crystal & symmetry & system & theory & remark & result \\
\hline
melt-quenched amorphous (HfO$_{2}$)$_{0.619}$(ZrO$_{2}$)$_{0.276}$(La$_{2}$O$_{3}$)$_{0.105}$ & - & - & ML-r2SCAN with HSE06's shift & a learned potential made the glass; this method failed a lab check & estimated optical band gap E$_{g}$ from the Tauc plot 5.34 eV \\
CdCN3H6Br3 & Cc & - & ML-DFT-HSE06 & - & high-frequency dielectric constant ε$_{∞}$ 2.93 \\
Hf$_{3}$MoZn$_{2}$ intermetallic & P$\bar{3}$m1, trigonal & (01$\bar{1}$1) slab & ML-DFT-r2SCAN & - & surface formation energy 2.19 J/m2 \\
BaOs–a-HfO$_{2}$ interface, interfacial oxygen 7 nm⁻² & - & - & ML-DFT-r2SCAN & a learned potential made the glass; this method failed a lab check & effective work function 3.45 eV \\
amorphous Ge42Sb4Te54 & - & - & an ML model of a learned potential & - & mass per unit volume 5.54 g/cm³ \\
rhodium tin chloride (RhSnCl$_{5}$) & P2$_{1}$, monoclinic & tin-site vanadium & an ML model of the study of a defect (r2SCAN+rVV10, against HSE06's band edges) & further charges may be stable & defect formation energy E$_{f}$ (E$_{F}$ at midgap, most favorable chemical potentials) 1.33 eV \\
trigonal MgAl$_{2}$C$_{2}$(0001) with a cubic NbO(110) overlayer & - & - & ML-r2SCAN+rVV10 with HSE06 band edges & this method failed a lab check & n-type Schottky barrier 1.26 eV \\
Hf$_{3}$Si$_{2}$ on GaN(000$\bar{1}$) & - & - & ML-DFT-r2SCAN & - & areal energy density of the interface 0.03 J/m2 \\
Y$_{2}$MgAg$_{4}$Ga$_{3}$ intermetallic & P$\bar{4}$m2, tetragonal & - & ML-DFT-r2SCAN & - & B$_{0}$ 82 GPa \\
MoSiO$_{5}$ & Pnma, orthorhombic & (021) slab, from the bulk band edges & ML-DFT-r2SCAN & - & E$_{vac}$ − E$_{VBM}$ 9.18 eV \\
Cr(110) on top of LiF(110) & - & - & ML-r2SCAN+rVV10 with HSE06 band edges & - & n-type Schottky barrier 5.23 eV \\
beryllium aluminum carbide (BeAl$_{2}$C$_{2}$) & R3m, rhombohedral & beryllium-site nickel, at the allowed chemical potentials that minimize its formation energy & ML-r2SCAN with HSE06 band edges & further charges may be stable & midgap formation energy 2.02 eV \\
Mg(10$\bar{1}$0)–single-layer HfSe$_{2}$ interface & - & - & ML-r2SCAN+rVV10 with HSE06 band edges & this method failed a lab check & n-type Schottky barrier 0.16 eV \\
yttrium dysprosium oxide (Y$_{2}$Dy$_{2}$O$_{7}$) & C2/m, monoclinic & yttrium-site nickel & ML-r2SCAN with HSE06 band edges & further charges may be stable; 4f levels left out & ε(0/-1) − E$_{v}$ 2.10 eV \\
copper neptunium oxide (Cu$_{2}$Np$_{2}$O$_{7}$) & Fdd2, orthorhombic & - & ML-PBEsol+U & - & high-frequency dielectric constant ε$_{∞}$ 6.16 \\
full-Heusler Co$_{2}$FeAl(100) with a face-centered cubic Au(111) overlayer & - & - & ML-r2SCAN+rVV10 & this method failed a lab check & work of separation per unit area 3.44 J/m2 \\
Cs$_{2}$Pb(TeO$_{3}$)$_{2}$ & R$\bar{3}$m, rhombohedral & neutral oxygen-site vacancy, oxygen chemical potential at its upper limit & ML-DFT-r2SCAN & - & defect formation energy 2.73 eV \\
orthorhombic K$_{2}$Se$_{3}$(100) with a pyrochlore-type La$_{2}$Zr$_{2}$O$_{7}$(110) overlayer & - & - & ML-r2SCAN+rVV10 & this method failed a lab check & work of separation per unit area 0.41 J/m2 \\
terbium arsenide (TbAs) & P6$_{3}$/mmc, hexagonal & - & ML-DFT-r2SCAN & - & shear modulus G 49.1 GPa \\
lanthanum gold carbide (La$_{4}$AuC$_{2}$) & Cmcm, orthorhombic & - & ML-DFT-r2SCAN & - & Drude plasma energy ħΩ_p 2.17 eV \\
a-Y$_{0.6}$Dy$_{0.4}$O$_{1.5}$ deposited on single-layer WSe$_{2}$ & - & - & ML-r2SCAN with hybrid band edges & a learned potential made the glass; this method failed a lab check; 4f levels left out & conduction-band offset ΔE$_{c}$ (Y$_{0.6}$Dy$_{0.4}$O$_{1.5}$ minus WSe$_{2}$) 2.66 eV \\
RaSn2O5 & C2 & neutral O vacancy, O-rich & ML-DFT-r2SCAN & - & defect formation energy 3.38 eV \\
strontium nickel boride (SrNiB$_{4}$) & I4/mmm, tetragonal & - & ML-DFT-r2SCAN & - & shear modulus G 119 GPa \\
SrInSe$_{2}$F & P4/nmm, tetragonal & - & ML-r2SCAN+rVV10 & - & m$_{h}$ 1.21 mₑ \\